Wherever a method is named below, the value is a machine-learned estimate of what it would give, not a calculation or measurement. Some random noise has been added.

Question: For a single lithium interstitial in the interfacial region of amorphous Ho2Si2O7/Si(001) (remark: an idealized interface; a learned potential made the glass), what is the best-site segregation energy in ML-DFT-r2SCAN? Answer: -3.04 eV.
If you need the interstitial-to-cluster binding energy for the SbV complex in diamond cubic Si with an interstitial gold atom attached (remark: all defects neutral), ML-DFT-HSE06 gives about 5.0 eV.
With the ML-DFT-HSE06 functional, the E<sub>bind</sub> (neutral defects, positive means attraction) for the Sc<sub>Ga</sub>–Nb<sub>i</sub> complex in zinc-blende gallium phosphide works out to about 0.8 eV.
When oxygen at an interstitial site at the interface of Mo8P5 on Si(111) (remark: an idealized interface) is treated with ML-DFT-r2SCAN, the segregation energy per atom (most stable interface position minus a position inside the semiconductor) is -1.0 eV.
Question: For a pair made of Na at an interstitial site and substitutional Te (Na(i)–Te(Si)) in diamond cubic Si (Fd-3m, No. 227), what is the binding energy (positive if they attract) (between neutral defects) in ML-DFT-HSE06? Answer: 0.16 eV.
The value we adopt for the ML-r2SCAN+rVV10 work of adhesion (energy per area to part the interface into relaxed surfaces, leaving the impurity where the energy is lower) of Ag(001) bonded to rock salt-structured TiN(001) with chlorine impurities at 1.2e15 cm⁻² in between (remark: this method has passed no lab check, and failed one on pairs that react) is 1.5 J/m^2.
ML-DFT-HSE06 puts the binding energy (positive if they attract) (between neutral defects) for C on O's site next to N on O's site in anatase TiO2 (I41/amd) at about 1.8 eV.
